compound & functional & remark & n-type barrier height [eV] \\
\hline
cubic ZrIr$_{3}$(100) on a tetragonal lanthanum oxytelluride (102) substrate & ML-r2SCAN+rVV10 with HSE06 band edges & this method failed a lab check & 1.56 \\
L12 CuAu$_{3}$(100) on a TbGaO$_{2}$(01-12) [R-3m] substrate & ML-r2SCAN+rVV10 with HSE06 band edges & this method failed a lab check; 4f levels left out & 1.16 \\
Pm-3n Nb3Pt(111) on P4mm PbTiO3(100) & ML-r2SCAN+rVV10 with HSE06 band edges & this method failed a lab check & 0.30 \\
trigonal nickel ditelluride (0001) on a tetragonal Cu$_{2}$HgSiTe$_{4}$(001) substrate & ML-r2SCAN+rVV10 with HSE06 band edges & this method failed a lab check & 0.37 \\
hexagonal ruthenium(10-10) on a brownmillerite barium indate (100) substrate & ML-r2SCAN+rVV10 with HSE06 band edges & this method failed a lab check & 0.84 \\
rhombohedral Zr$_{3}$O(10-11) on an orthorhombic bismuth vanadate (010) substrate & ML-r2SCAN+rVV10 with HSE06 band edges & this method failed a lab check & 0.35 \\
cubic niobium-germanium(111) on an orthorhombic silver thiophosphate (010) substrate & ML-r2SCAN+rVV10 with HSE06 band edges & this method failed a lab check & 1.44 \\
orthorhombic chrome carbide (001) on a triclinic In$_{4}$Sn$_{3}$O$_{12}$(001) substrate & ML-r2SCAN+rVV10 with HSE06 band edges & this method failed a lab check & -0.55 \\
tetragonal CuMnAs(001) on a cubic magnesium sulfide (100) substrate & ML-r2SCAN+rVV10 with HSE06 band edges & this method failed a lab check & 1.09 \\
fcc gold(110) on a cubic calcium oxide (100) substrate & ML-r2SCAN+rVV10 with HSE06 band edges & this method failed a lab check & 3.05 \\
cubic lanthanum monotelluride (100) on a zinc-blende zinc telluride (100) substrate & ML-r2SCAN+rVV10 with HSE06 band edges & this method failed a lab check & 0.68 \\
CrB-type nickel monoboride (010) on a Ruddlesden-Popper Ca$_{3}$Ti$_{2}$O$_{7}$(100) substrate & ML-r2SCAN+rVV10 with HSE06 band edges & this method failed a lab check & 1.24 \\
cubic ScPt$_{3}$(100) on a cubic cesium hydride (100) substrate, lattice match 2 & ML-r2SCAN+rVV10 with HSE06 band edges & this method failed a lab check & 0.33 \\
orthorhombic titanium digermanide (010) on a tetragonal magnesium fluoride (100) substrate & ML-r2SCAN+rVV10 with HSE06 band edges & this method failed a lab check & 2.68 \\
cubic iridium(100) on a hexagonal aluminum nitride (11-20) substrate & ML-r2SCAN+rVV10 with HSE06 band edges & this method failed a lab check & 3.21 \\
hexagonal titanium(10-10) on a tetragonal tellurium dioxide (101) substrate & ML-r2SCAN+rVV10 with HSE06 band edges & this method failed a lab check & 1.28 \\